Estimated by a model fitted to DFT

1. w-aluminium nitride, defect pair of substitutional Ca on the Al site and interstitial Na: estimated HSE06 binding energy (positive if they attract) (between neutral defects) 5.36 eV
2. 4H-carborundum in P63mc, no. 186, defect pair of interstitial Co and interstitial Li: ML-predicted HSE06 binding energy (positive if they attract) (Co_i(0) + Li_i(+1) → Co_i–Li_i(+1)) 0.53 eV